At the ML-r²SCAN level, HgAg2SiTe4 in #121 shows a mean lattice thermal conductivity with one isotope of each element at 300 K by the Boltzmann equation in r2SCAN of 0.54 W/(m K).
According to ML-r²SCAN+U+rVV10, Ba2HgNaCl6 in C2/m has a hole mass of 6.8 m_e.
According to ML-r²SCAN, PdSn3O8 in Cmmm (temperature: 300) has a mean lattice thermal conductivity with one isotope of each element at 300 K by the Boltzmann equation in r2SCAN of 40 W/(m K).
At the ML-HSE06 with spin-orbit coupling where it matters, averaged at 300 K, over all directions level, HfCaS3 in #62 (carriers: holes) shows a mean hole mass in HSE06 of 0.73 mₑ.
At the ML-r²SCAN level, Sr3AuZr4As8O32 in #1 shows a mean lattice thermal conductivity with one isotope of each element at 300 K by the Boltzmann equation in r2SCAN of 0.97 W/(m K).
At the ML-r²SCAN+U level, V_{Ta}⁰ in BaNiTa2O8 in #12 (Ta-rich) shows a formation energy of 13.85 eV.
According to ML-PBE0, ZrHfO4 in #109 has an electronic permittivity of 4.16.
According to ML-r²SCAN, Ir2Sc4P5 in #25 has a bulk modulus of 129 GPa.
At the ML-r²SCAN level, Hf3Gd4O12 in #2 shows a mean lattice thermal conductivity with one isotope of each element at 300 K by the Boltzmann equation in r2SCAN of 5.5 W/(m K).
According to ML-r²SCAN+rVV10, the Na(110)/Ti(0001) interface (remark: this method failed a lab check) has a work of separation of 1.41 J/m².
At the ML-r²SCAN level, Nb3Sc11O24 in #1 shows an electronic permittivity of 4.81.
According to ML-r²SCAN+rVV10, InTbSiO5 in #14 has a mean electron effective mass of 0.45 m_e.